Machine-learning estimates, not calculations

[estimated HSE06] HfZrO4 (Pc), Be at a site normally held by Hf adjacent to a single H interstitial, an ordered alloy: energy lowering upon pairing, Be_Hf(-2) + H_i(-1) → Be_Hf–H_i(-3) = 0.16 eV
[ML-predicted HSE06] 4H-SiC, Sn on the C site beside Ga at a Si site: fixed-charge binding energy for Ga_Si(0) + Sn_C(+2) → Ga_Si–Sn_C(+2) = 1.27 eV
[estimated HSE06] HfO2 (Pca21), S substituting for O paired with W in place of one Hf atom: binding energy (positive if they attract) (S_O(0) + W_Hf(-6) → S_O–W_Hf(-6)) = 1.1 eV
[estimated HSE06] hexagonal GaN, Zn occupying one Ga site immediately neighbouring a single K interstitial: binding energy with pair and constituents neutral = 3.58 eV
[surrogate HSE06] diamond cubic Si (Fd-3m), Be interstitial paired with a Ni interstitial: binding energy, neutral complex from neutral partners = 0.41 eV
[ML-estimated HSE06] monoclinic ZrO2 (P21/c), Li interstitial in the first coordination shell of a single Sr atom replacing Zr: binding energy (attraction positive) for Sr_Zr(0) + Li_i(+1) → Sr_Zr–Li_i(+1) = 0.34 eV